Properties predicted by machine learning (not first-principles results)

Calculations on amorphous La46Si33Mg15Ti6 oxide with ML-DFT-r2SCAN (remark: a learned potential made the glass) yield a predicted E$_g$ (with band tails) of 3.90 eV.
With ML-DFT-r2SCAN, we obtain for Sr$_9$Ca$_9$In$_6$O$_4$ (Cmm2) a predicted band-gap energy of 0.00 eV.
Calculations on amorphous GeSbSe (atomic ratio Ge:Sb:Se = 27:32:41) with ML-r²SCAN+rVV10 (remark: a learned potential made the glass) yield an E-modulus of 28.0 GPa.
Calculations on amorphous Sc$_{23.8}$Mg$_{20.3}$O$_{55.9}$ with ML-DFT-HSE06 (remark: a learned potential made the glass) yield a predicted E$_g$ (with band tails) of 4.82 eV.
With ML-r²SCAN+rVV10, we obtain for gold(100)/ML titanium trisulfide a rigid work of separation of 0.71 J/m².
Calculations on amorphous SiSnO4 on InGaAs2 with ML-r²SCAN with hybrid band edges (remark: a learned potential made the glass; this method failed a lab check) yield a conduction band offset (CBO, SiSnO$_4$ minus InGaAs$_2$) of 1.19 eV.
Calculations on cobalt on the ruthenium site in Sr$_2$Ru$_3$O$_{10}$ (P$\bar{1}$) with ML-r²SCAN with HSE06 band edges (remark: further charges may be stable) yield a transition level ε(+/0) measured from the VBM of 0.81 eV.
With ML-DFT-r2SCAN, we obtain for CeSmMn$_3$As$_2$N (I4$_1$/amd) a bulk modulus of 82 GPa.